# ML estimates for possibly hypothetical materials

We ran ML-HSEsol on BaMgNi6O11 [P3121] and found that its electronic contribution to the dielectric constant is 5.52. When Li₃CaFe₂(PO₄)₃ [#14] is calculated with ML-r²SCAN+U, with HSE06's ε∞, the low-frequency dielectric constant is 8.3. When the (111) facet of NiAu₂Zn [#99] is calculated with ML-BEEF-vdW, on RPBE's structures, the E_ads of CH₃ (BEEF-vdW) is 0.96 eV. We ran ML-hybrid DFT (HSE06) on Rb₃Ba₁₀Cu₂Mn₁₅O₅₀ [#6] and found that its predicted energy gap is 2.39 eV.